Estimates for ideal, clean interfaces

{"formula": "Al3Sc(111) on TeO2(101) (paratellurite structure)", "xc": "surrogate r²SCAN+rVV10", "remark": "this method failed a lab check: a work of adhesion's change between two substrates", "interfacial work of separation [J/m^2]": 2.15}
{"formula": "cubic Co2MnSn(110) on tetragonal BaHCl(001)", "xc": "surrogate r²SCAN+rVV10", "remark": "this method failed a lab check: work of separation", "interfacial work of separation [J/m^2]": 0.46}
{"formula": "P-6m2 InSe(0001) on I4/mmm Ca4Bi2O(001)", "xc": "surrogate r²SCAN+rVV10", "interfacial work of separation [J/m^2]": 0.38}
{"formula": "cubic Au(100) on cubic Nb3Al2C(100)", "xc": "surrogate r²SCAN+rVV10", "interfacial work of separation [J/m^2]": 3.35}
{"formula": "Pm-3m LaB6(111) on R-3m YOF(0001)", "xc": "surrogate r²SCAN+rVV10", "remark": "this method failed a lab check: work of separation", "interfacial work of separation [J/m^2]": 0.51}
{"formula": "tetragonal AgGaTe2(101) on cubic SrS(100)", "xc": "surrogate r²SCAN+rVV10", "interfacial work of separation [J/m^2]": 0.34}
{"formula": "hexagonal Ru7B3(11-20) on tetragonal IrO2(100)", "xc": "surrogate r²SCAN+rVV10", "interfacial work of separation [J/m^2]": 3.8}
{"formula": "Fd-3m LiZn(110) on P63/mmc V2GaC(0001)", "xc": "surrogate r²SCAN+rVV10", "interfacial work of separation [J/m^2]": 3.33}
{"formula": "P63/mmc Ti(0001) on I4/mcm CuAl2(101)", "xc": "surrogate r²SCAN+rVV10", "interfacial work of separation [J/m^2]": 3.58}
{"formula": "tetragonal Gd2BiO2(001) on hexagonal Nb3Te4(10-10)", "xc": "surrogate r²SCAN+rVV10", "interfacial work of separation [J/m^2]": 1.75}
{"formula": "tetragonal MgH2(110) on tetragonal GeO2(110)", "xc": "surrogate r²SCAN+rVV10", "interfacial work of separation [J/m^2]": 2.2}
{"formula": "cubic Co2MnSi(110) on orthorhombic Cu3Sn(100)", "xc": "surrogate r²SCAN+rVV10", "interfacial work of separation [J/m^2]": 2.94}
{"formula": "C2/m Pt3Si(11-1) on P63/mmc Cr2AlC(0001)", "xc": "surrogate r²SCAN+rVV10", "interfacial work of separation [J/m^2]": 4.97}
{"formula": "tetragonal BaCu2O2(001) on cubic CdS(100)", "xc": "surrogate r²SCAN+rVV10", "interfacial work of separation [J/m^2]": 1.44}
{"formula": "Si-terminated X1 oxyorthosilicate-type La2SiO5(010) covered by Ir(001)", "xc": "surrogate r²SCAN+rVV10", "remark": "this method failed a lab check: a work of adhesion's change between two substrates", "interfacial work of separation [J/m^2]": 1.13}
{"formula": "R-3c CaCO3(10-11) on Pnna SnWO4(010)", "xc": "surrogate r²SCAN+rVV10", "interfacial work of separation [J/m^2]": 0.59}
{"formula": "cubic LaRu2(100) on cubic Ar(100)", "xc": "surrogate r²SCAN+rVV10", "remark": "this method failed a lab check: work of separation", "interfacial work of separation [J/m^2]": 0.21}
{"formula": "P63/mmc Re(0001) on P3221 SiO2(01-11)", "xc": "surrogate r²SCAN+rVV10", "remark": "this method failed a lab check: work of separation", "interfacial work of separation [J/m^2]": 2.03}
{"formula": "orthorhombic CrB4(001) on rhombohedral CaCN2(01-12)", "xc": "surrogate r²SCAN+rVV10", "remark": "this method failed a lab check: work of separation", "interfacial work of separation [J/m^2]": 1.24}
{"formula": "cubic ZrMo2(111) on monoclinic Pt3Si(11-1)", "xc": "surrogate r²SCAN+rVV10", "interfacial work of separation [J/m^2]": 5.36}
{"formula": "Fm-3m Rh(111) on R3m KNO3(11-20)", "xc": "surrogate r²SCAN+rVV10", "remark": "this method failed a lab check: work of separation", "interfacial work of separation [J/m^2]": 0.69}
{"formula": "M′-fergusonite-type YTaO4(−111) covered by RuAl(110)", "xc": "surrogate r²SCAN+rVV10", "remark": "this method failed a lab check: a work of adhesion's change between two substrates", "interfacial work of separation [J/m^2]": 1.19}
{"formula": "Pm-3m TmMg(100) on F-43m BN(110)", "xc": "surrogate r²SCAN+rVV10", "remark": "this method failed a lab check: work of separation", "interfacial work of separation [J/m^2]": 2.23}
{"formula": "Im-3m W(110) on Pm-3m TlCl(100)", "xc": "surrogate r²SCAN+rVV10", "remark": "this method failed a lab check: work of separation", "interfacial work of separation [J/m^2]": 0.5}
{"formula": "P-62m TaN(11-20) on Fm-3m NdTe(100)", "xc": "surrogate r²SCAN+rVV10", "interfacial work of separation [J/m^2]": 1.71}
{"formula": "cubic V(110) on cubic KCl(100)", "xc": "surrogate r²SCAN+rVV10", "remark": "this method failed a lab check: work of separation", "interfacial work of separation [J/m^2]": 0.4}
{"formula": "rhombohedral LaCuO3(11-20) on orthorhombic BiGaO3(001)", "xc": "surrogate r²SCAN+rVV10", "remark": "this method failed a lab check: work of separation", "interfacial work of separation [J/m^2]": 1.39}
{"formula": "tetragonal Hf3Si2(110) on orthorhombic BaBr2(100)", "xc": "surrogate r²SCAN+rVV10", "remark": "this method failed a lab check: work of separation", "interfacial work of separation [J/m^2]": 1.23}
{"formula": "cubic TaIr3(110) on tetragonal Dy2O2Te(103)", "xc": "surrogate r²SCAN+rVV10", "remark": "this method failed a lab check: work of separation", "interfacial work of separation [J/m^2]": 2.22}
{"formula": "cubic Pd13Te3(111) on rhombohedral Sr3P2O8(0001)", "xc": "surrogate r²SCAN+rVV10", "remark": "this method failed a lab check: work of separation", "interfacial work of separation [J/m^2]": 0.92}
{"formula": "TiAl(101) on Pd2Si(0001) (Fe2P structure)", "xc": "surrogate r²SCAN+rVV10", "remark": "this method has passed no lab check, and failed one on pairs that react", "interfacial work of separation [J/m^2]": 3.32}
{"formula": "hexagonal Ni3N(0001) on hexagonal Ti2GaC(0001)", "xc": "surrogate r²SCAN+rVV10", "interfacial work of separation [J/m^2]": 5.79}